Estimates for ideal, clean interfaces

Formula	Functional	Remark	W<sub>sep</sub> [J m-2]
NiB(110) grown on Ru<sub>5</sub>Si<sub>3</sub>(110)	surrogate r2SCAN+rVV10	-	4.3
SrIn<sub>2</sub>O<sub>4</sub>(001) grown on AlGaN<sub>2</sub>(110) [wurtzite (10-10)]	surrogate r2SCAN+rVV10	-	2.4
R-3m Ba3V2O8(0001) on P-3m1 Er2O2Se(0001)	surrogate r2SCAN+rVV10	-	0.5
RbI(100) grown on CaCN<sub>2</sub>(01-12)	surrogate r2SCAN+rVV10	-	0.3
Ru(10-10) grown on Ta<sub>2</sub>GaC(0001)	surrogate r2SCAN+rVV10	-	6.3
FeCo(110) grown on AlPO<sub>4</sub>(0001)	surrogate r2SCAN+rVV10	this method failed a lab check: work of separation	1.4
Ga<sub>2</sub>Te<sub>5</sub>(100) grown on Ag<sub>2</sub>BaSnS<sub>4</sub>(010)	surrogate r2SCAN+rVV10	-	0.6
NbRu(111) grown on SrNb<sub>4</sub>O<sub>6</sub>(001)	surrogate r2SCAN+rVV10	-	2.5